Crystal  Symmetry  System  Functional  Energy of formation [eV]
RbGeRhSe3  Pnma  neutral Se vacancy, Se-rich  ML-r2SCAN+rVV10  2.2
Rb(HF)(H2PO4)  Pna21  neutral F vacancy, F-rich  ML-r2SCAN  5.3
Cs2HgSiTe4  I-42m, no. 121  neutral Si vacancy (V_Si), Si-rich  ML-r2SCAN+rVV10  2.3
Ge2SiO4  P-3c1, no. 165  neutral O vacancy (V_O), O-rich  ML-r2SCAN+U  5.3
Lu4AuCl3  R-3m, no. 166  neutral Cl vacancy (V_Cl), Cl-rich  ML-r2SCAN+rVV10  3.7
AgCu2AsTe4  I-42m, no. 121  neutral Te vacancy (V_Te), Te-rich  ML-r2SCAN+rVV10  1.1
MgGa2O4  Fd-3m, no. 227  neutral O vacancy (V_O), O-rich  ML-r2SCAN  5.8
Y2Co3Al  R-3m, no. 166  neutral Y vacancy (V_Y), Y-rich  ML-r2SCAN  1.9
CaScNi2Si4  Amm2  neutral Ca vacancy, Ca-rich  ML-r2SCAN  3.5
Y2CeSe  R-3m, no. 166  neutral Se vacancy (V_Se), Se-rich  ML-r2SCAN  4.8
CaCrO4  C2/c, no. 15  neutral O vacancy (V_O), O-rich  ML-r2SCAN  3.2
Y2TiO6  Cm, no. 8  neutral O vacancy (V_O), O-rich  ML-r2SCAN  0.8
NaEu4Ga3N6  Im-3m, no. 229  neutral Na vacancy (V_Na), Na-rich  ML-r2SCAN  0.9
C13H12N2O5  P-1  neutral O vacancy, O-rich  ML-r2SCAN  1.5
BiAlO3  P63/mmc, no. 194  neutral Al vacancy (V_Al), Al-rich  ML-r2SCAN  11.2
Ag5Al3  P1  neutral Al vacancy, Al-rich  ML-r2SCAN  0.4
Na3Cu7O5  P-62c  neutral O vacancy, O-rich  ML-r2SCAN  3.2
HfSb2  P6222, no. 180  neutral Hf vacancy (V_Hf), Hf-rich  ML-r2SCAN  2.4
CaMnF4  Cmc21, no. 36  neutral F vacancy (V_F), F-rich  ML-r2SCAN+U  6.3
W3RuTi4  Immm  neutral Ti vacancy, Ti-rich  ML-r2SCAN  3.4
HgGeBi  P4/nmm, no. 129  neutral Bi vacancy (V_Bi), Bi-rich  ML-r2SCAN  0.7
Hf4Ta3  P6/mmm, no. 191  neutral Ta vacancy (V_Ta), Ta-rich  ML-r2SCAN  2.3
NaHf3Zn3C9  P63/mmc, no. 194  neutral Hf vacancy (V_Hf), Hf-rich  ML-r2SCAN  5.2
ZrAsS  Immm, no. 71  neutral S vacancy (V_S), S-rich  ML-r2SCAN  3.5